Learned estimates of DFT results for materials that may not exist:

Calculations on neutral V_O in Sr3Lu2ZrFe6O23 (P2_1/c, #14) (oxygen-rich environment) with ML-DFT (r2SCAN) yield a defect formation energy of 0.2 eV. With ML-DFT (r2SCAN), we obtain for neutral V_O in praseodymium magnesium iron oxide Pr2MgFeO6 (P2_1/c, #14) (oxygen-rich environment) a defect formation energy of 2.9 eV. Calculations on neutral V_O in WSeO6 (R-3, #148) (oxygen-rich environment) with ML-hybrid DFT (HSE06) yield a defect formation energy of 1.3 eV. Calculations on neutral V_Cl in potassium lead chloride K6PbCl8 (Aea2, #41) (chlorine-rich environment) with ML-r²SCAN+rVV10 yield a defect formation energy of 4.2 eV. Calculations on neutral V_Ge in chromium germanide Cr2Ge (C2/m, #12) (germanium-rich environment) with ML-DFT (r2SCAN) yield a defect formation energy of 1.4 eV. With ML-DFT (r2SCAN), we obtain for neutral Vac_S in K2VSbSeS4 (Pnma, #62) (sulfur-rich environment) a defect formation energy of 1.6 eV. With ML-DFT (r2SCAN), we obtain for a neutral O vacancy in Nd2GeO5 (C2/c) (O-rich) a defect formation energy of 3.9 eV. With ML-DFT (r2SCAN), we obtain for a neutral Ca vacancy in CaAg3Sb2 (C2/m) (Ca-rich) a defect formation energy of 3.0 eV.